Q: What does ML-r2SCAN give for Cs7RbBa8Sb8 [P4/mbm] (300 K)?
A: The κ_lat without phonon-isotope scattering is 0.43 W/m·K.

Task: estimate the ML-r2SCAN+rVV10 result for La4Te3S3 [R3m] (at 300 K).
Answer: κ_lat without phonon-isotope scattering 1.84 W/m·K

Task: estimate the ML-r2SCAN+rVV10 result for Zr2N2O [P63/mmc].
Answer: directionally averaged lattice thermal conductivity κl at room temperature for a monoisotopic composition (Peierls–Boltzmann equation, r2SCAN) 16.3 W/m·K

Task: estimate the ML-r2SCAN result for BiAl2O4(OH) [P-1] (300 K).
Answer: κ_lat without phonon-isotope scattering 6.6 W/m·K

Q: What does ML-r2SCAN give for MgGa2HfS6 [C2/c] (300 K)?
A: The κ_lat without phonon-isotope scattering is 3.23 W/m·K.

Q: What does ML-r2SCAN give for Na6LaAs3 [R-3m] (temperature: 300)?
A: The directionally averaged lattice thermal conductivity κl at room temperature for a monoisotopic composition (Peierls–Boltzmann equation, r2SCAN) is 0.83 W/m·K.

Q: What does ML-r2SCAN give for Bi2MoO6 [P42/mnm]?
A: The directionally averaged lattice thermal conductivity κl at room temperature for a monoisotopic composition (Peierls–Boltzmann equation, r2SCAN) is 1.81 W/m·K.

Q: What does ML-r2SCAN+rVV10 give for Mg2BeZn3Hg6Te12 [P2] (temperature: 300)?
A: The directionally averaged lattice thermal conductivity κl at room temperature for a monoisotopic composition (Peierls–Boltzmann equation, r2SCAN) is 0.67 W/m·K.

Q: What does ML-r2SCAN+rVV10 give for Tl2BaO2 [R-3m]?
A: The directionally averaged lattice thermal conductivity κl at room temperature for a monoisotopic composition (Peierls–Boltzmann equation, r2SCAN) is 2.06 W/m·K.

Q: What does ML-r2SCAN give for Ba2NaLiGe5O13 [Pnma] (temperature: 300)?
A: The directionally averaged lattice thermal conductivity κl at room temperature for a monoisotopic composition (Peierls–Boltzmann equation, r2SCAN) is 1.17 W/m·K.

Task: estimate the ML-r2SCAN+rVV10 result for K2LiNbSe4 [Fddd] (300 K).
Answer: κ_lat without phonon-isotope scattering 0.47 W/m·K

Task: estimate the ML-r2SCAN+rVV10 result for Ba3Ca2Cu2Sb4 [P-3m1] (300 K).
Answer: κ_lat without phonon-isotope scattering 2.37 W/m·K